## NbNi3 on 6H-SiC(0001)
ML-r²SCAN with HSE06 band edges results
remark: this method failed a lab check
φ$_{Bn}$: 1.28 eV

## Be3Sc on amorphous ZrO2
ML-r2SCAN meta-GGA results
remark: a learned potential made the glass; this method failed a lab check
Φ$_m$,eff: 3.64 eV

## Ag$_3$Pd$_7$ (C2/m, #12)
ML-r²SCAN, quasi-harmonic to first order results
α$_V$/3 at 300 K (r2SCAN): 13.4 ppm/°C

## AlBaBi$_2$Ca$_5$O$_6$Y (Cmcm, #63)
ML-HSE06 hybrid DFT results
high-frequency dielectric constant: 5.91

## Cc Cu$_2$GeS$_3$(010) grown on Fd$\bar{3}$m Si(111), lattice match 2
ML-r²SCAN+rVV10 with HSE06 band edges results
valence band offset (Cu$_2$GeS$_3$ relative to Si): -0.10 eV

## interface of Ga$_{0.3125}$In$_{0.6875}$As with GaSb grown on In$_{0.875}$Al$_{0.125}$As(001)
ML-HSE06 + spin-orbit coupling results
remark: this method failed a lab check
conduction band offset (GaSb relative to In$_{0.6875}$Ga$_{0.3125}$As): 0.94 eV

## Os(0001) in contact with CaZrO$_3$(001)
ML-r²SCAN+rVV10 with HSE06 band edges results
φ$_{Bn}$: 2.06 eV

## PY$_3$ (P4$_2$/n, #86)
ML-r²SCAN, quasi-harmonic to first order results
α$_V$/3 at 300 K (r2SCAN): 9.8 ppm/°C

## ZrOs on In2AsP(110)
ML-r2SCAN meta-GGA results
specific interface energy γ$_i$: 0.29 J m⁻²

## monolayer SnS on TaS2
ML-r²SCAN+rVV10 results
energy per unit area to separate the interface into unrelaxed slabs: 0.44 J m⁻²

## InSY$_2$ (R$\bar{3}$m, #166)
ML-r²SCAN+rVV10 results
estimated band gap: 0.00 eV

## Y5Al3C4 (P4/mbm)
ML-r2SCAN meta-GGA results
heat of formation: -0.50 eV/atom

## TiNbNi2As4 (P-6m2)
ML-r²SCAN+rVV10 results
ħω_p: 3.18 eV

## ordered ZnTe$_{0.5}$S$_{0.5}$ (Aem2, #39), (100) surface
ML-r²SCAN+rVV10 results
surface energy per unit area: 0.46 J m⁻²

## barium zinc fluoride (BaZnF$_4$) (Cmc2$_1$, #36), barium-site potassium, in the growth that favours it most
ML-r²SCAN with HSE06 band edges results
remark: further charges may be stable
formation energy with the Fermi level at midgap: -1.42 eV

## Y5Al3 (I4/mcm)
ML-r2SCAN meta-GGA results
ħω_p: 1.81 eV

## KFeO2 (R-3m)
ML-r²SCAN+U, with PBEsol+U's ε∞ results
static ε$_r$: 18.1

## Fm$\bar{3}$m La(110)/F$\bar{4}$3m ZnTe(110) contact
ML-r²SCAN+rVV10 with HSE06 band edges results
remark: this method failed a lab check
φ$_{Bn}$: 0.86 eV

## Al$_8$Co$_2$Y (Pbam, #55), (110) surface
ML-r2SCAN meta-GGA results
work function φ: 4.10 eV

## CaLaOSb (P4/nmm, #129)
ML-r2SCAN meta-GGA results
heat of formation: -2.37 eV/atom

## VN on InAlP2(001)
ML-r2SCAN meta-GGA results
specific interface energy γ$_i$: 0.74 J m⁻²

## Ac$_2$AuGe$_6$Si$_5$V$_6$ (P1, #1), (101) surface
ML-r2SCAN meta-GGA results
surface energy per unit area: 1.25 J m⁻²

## Cr (Im-3m), dilute As solute
ML-r2SCAN meta-GGA results
dissolution energy from the elemental solute: 0.46 eV

## Cu$_2$MgSe$_3$SnTe (Cm, #8), tin-site nickel
ML-r²SCAN+rVV10 with HSE06 band edges results
remark: further charges may be stable
(0/+1) CTL above the VBM: 0.15 eV